Estimated by a model fitted to DFT

Cu2CdGeTe4(103) covered by CuScO2(10-10) | ML-estimated r2SCAN+rVV10 | work per unit area to separate the interface into two free surfaces 0.6 J/m2
Fe3Al(111) covered by ZrPtGe(101) | ML-estimated r2SCAN+rVV10 | work per unit area to separate the interface into two free surfaces 3.5 J/m2
Co2MnSi(110) covered by TiW(111) [bcc (111)] | ML-estimated r2SCAN+rVV10 | work per unit area to separate the interface into two free surfaces 4.1 J/m2
CuInO2(11-20) covered by V3Ge(100) | ML-estimated r2SCAN+rVV10 (remark: this method failed a lab check: work of separation) | work per unit area to separate the interface into two free surfaces 3 J/m2
Mo(100) covered by Pd(100) | ML-estimated r2SCAN+rVV10 | work per unit area to separate the interface into two free surfaces 4.9 J/m2
LiF(100) covered by MnPd(101) | ML-estimated r2SCAN+rVV10 (remark: this method failed a lab check: work of separation) | work per unit area to separate the interface into two free surfaces 0.5 J/m2
CuAu(110) covered by YMg(100) | ML-estimated r2SCAN+rVV10 | work per unit area to separate the interface into two free surfaces 3.2 J/m2
P63/mmc Ru(10-10) on Pna21 CdP2(100) | ML-estimated r2SCAN+rVV10 (remark: this method failed a lab check: work of separation) | work per unit area to separate the interface into two free surfaces 2.6 J/m2
Pbam Y4C5(100) on R-3 Ba2BiSbO6(10-11) | ML-estimated r2SCAN+rVV10 (remark: this method failed a lab check: work of separation) | work per unit area to separate the interface into two free surfaces 1.6 J/m2
CdO(100) covered by CoSi(100) | ML-estimated r2SCAN+rVV10 (remark: this method failed a lab check: work of separation) | work per unit area to separate the interface into two free surfaces 1.5 J/m2
CdTe(110) covered by HfS3(001) | ML-estimated r2SCAN+rVV10 | work per unit area to separate the interface into two free surfaces 0.2 J/m2
RbTbSe2(10-14) covered by TiSi2(001) (Fddd) | ML-estimated r2SCAN+rVV10 (remark: this method failed a lab check: work of separation) | work per unit area to separate the interface into two free surfaces 0.8 J/m2
Cu3Al(021) covered by TaNi3(001) | ML-estimated r2SCAN+rVV10 | work per unit area to separate the interface into two free surfaces 4.3 J/m2
CaF2(111) covered by Ni(111) | ML-estimated r2SCAN+rVV10 (remark: this method failed a lab check: work of separation) | work per unit area to separate the interface into two free surfaces 0.6 J/m2
Pm-3m NdZn(110) on P-6m2 ZrTe(10-11) | ML-estimated r2SCAN+rVV10 | work per unit area to separate the interface into two free surfaces 2.2 J/m2
Ac(110) covered by HfC(100) | ML-estimated r2SCAN+rVV10 | work per unit area to separate the interface into two free surfaces 1.6 J/m2